Machine-learning estimates, not calculations

Compound & Functional & Ideal work of separation [J m-2] \\
\hline
tetragonal VNi$_3$(112)/monoclinic Cu$_6$Sn$_5$(110) junction & ML-estimated r²SCAN+rVV10 & 3.1 \\